Surrogate-model predictions

## hexagonal SrIn2P2 (0001) on top of ε-ZnO2H2 (001)
ML-estimated r2SCAN+rVV10 results
interfacial work of separation: 1.31 J/m^2